# Surrogate-model predictions for materials that may not exist (not calculations)

ordered AgIn$_{0.5}$Ga$_{0.5}$S$_{2}$ [I$\bar{4}$, #82], Ga-site Mg (MgGa) by ML-DD-RSH-CAM (remark: further charges may be stable) -> transition level ε(-/0) measured from the VBM 0.25 eV
Sr6CaZr(BO3)6 [R-3] by ML-r²SCAN+rVV10 -> bulk modulus B$_{0}$ 81 GPa